Estimated by a model fitted to DFT

We ran surrogate HSE06 hybrid DFT on the In–Sr complex (In_{Hf}–Sr_{Hf}) in ferroelectric orthorhombic HfO2 and found that its association energy for In_{Hf}⁻¹ + Sr_{Hf}⁻² → (In_{Hf}–Sr_{Hf})⁻³ (> 0 is attractive) is -0.25 eV.